# Output of a DFT surrogate (not first-principles results)

Q: What does ML-r2SCAN meta-GGA give for Rh$_8$Ag$_8$Ca$_7$SrF$_{48}$ in #107?
A: The mean electron effective mass is 5 electron masses.

Task: estimate the ML-r²SCAN+rVV10 result for Ca2MgSn3Te6 in C2/m.
Answer: mean electron effective mass 0.3 electron masses